Within ML-r2SCAN+rVV10, SrPbBr4 in P-43m is found to have a valence-band hole effective mass of 1.44 m0.